Hf2ThN3 (P-3m1), paired N-on-Th and Th-on-N antisites, charge: 0
functional: ML-r2SCAN meta-GGA
energy to exchange two nearby atoms: 9.15 eV

HfSc3Si3Ir2 (Cm), Ir and Si on each other's sites, charge: 0
functional: ML-r2SCAN meta-GGA
energy to exchange two nearby atoms: 1.61 eV

IrAgNiDyLa (Cmcm), paired Ag-on-Ni and Ni-on-Ag antisites, charge: 0
functional: ML-r2SCAN meta-GGA
energy to exchange two nearby atoms: 0.36 eV

Cu4Mg2Te3S3 (Amm2), paired Mg-on-S and S-on-Mg antisites, charge: 0
functional: ML-r2SCAN meta-GGA
energy to exchange two nearby atoms: 2.58 eV